Estimated by a model fitted to DFT

ML-predicted r²SCAN+rVV10 run on I41/amd Mo2N(001) on Fm-3m NaBr(100) (remark: this method failed a lab check: work of separation) finished: work of separation = 0.61 J/m²